Estimated by a model fitted to DFT

Calculations on a HfPdSn(100) (F-43m)/NaRhO2(10-14) (R-3m) stack with ML-predicted r2SCAN+rVV10 yield a work of separation (WoS) of 1.86 J/m2.
Calculations on a niobium monoboride (010) (Cmcm)/vanadium aluminum carbide (0001) (P63/mmc) stack with ML-predicted r2SCAN+rVV10 yield a work of separation (WoS) of 4.76 J/m2.